Approximate values from a learned model for possibly hypothetical materials (not calculations):

We ran ML-HSE06 on K substituting for Ba in sanbornite (barium disilicate) (remark: further charges may be stable) and found that its (0/−) CTL above the VBM is 0.83 eV.
When PbSnCa2F8 (P-1, no. 2) is calculated with ML-r2SCAN, the valence-band hole effective mass is 3.20 m0.
We ran ML-r2SCAN+rVV10 on amorphous Ti–Ta–Nb–Zr–O (14.6 at.% Ti, 11.8 at.% Ta, 2.5 at.% Nb, 2.2 at.% Zr and 69 at.% O) (remark: a learned potential made the glass) and found that its E-modulus is 103 GPa.
When Ti8NiBa18O36 (C2/m, no. 12) is calculated with ML-r2SCAN, the ion-clamped dielectric constant is 4.69.
When Ca2MnO6H6 (C2, no. 5) is calculated with ML-r2SCAN+U (remark: without LO-TO splitting), the ω_max(Γ) is 3775 cm⁻¹.
When the Ti3C2Cl2/monolayer TiS3 junction is calculated with ML-r2SCAN+rVV10, the unrelaxed W_sep is 0.28 J m-2.
When an a-Hf2Sc2Te7/GaN gate stack is calculated with ML-r2SCAN with hybrid band edges (remark: a learned potential made the glass; this method failed a lab check), the conduction band step from the semiconductor to the insulator is 0.96 eV.
When K substituting for Ba in InTiBa4P5 (C2/c, no. 15) is calculated with ML-HSE06 (remark: further charges may be stable), the (0/−) CTL above the VBM is 0.14 eV.